Estimates, from a fitted model

Columns: ML-estimated fundamental band gap [eV]; ML-estimated Debye temperature [K]; ML-estimated mean atomic volume [Å³]
Ca0.5Sr0.5H2O2: 6.19 370 11.3
Ca3.7Ce0.3Bi3: 0.41 190 32
Si0.12Bi1.88S3: 1.36 190 25
Y6SO12 (R-3, no. 148): 5.36 500 13.3
Na2.4K0.6P: 1.33 330 25
Li14I0.4P1.6N6O3: 4.36 650 9.7
Ti0.97Pt0.03Se2: 0.05 230 22
Ca0.76Eu0.001MgSi2.239O6: 8.01 680 11.0
Li5GaS4: 3.92 420 17.0
K3Ga2As3S12: 2.43 220 26
C2H6OTi: 3.54 370 9.7
CaSr2N2: 1.82 320 21
Ce(NaTe)3: 1.85 170 33
SrNd2Ti5Zn4O18: 3.25 530 11.3
EuLu2ClO4: 2.86 300 15.5
GeS0.18Se0.82 (Pnma): 1.25 230 22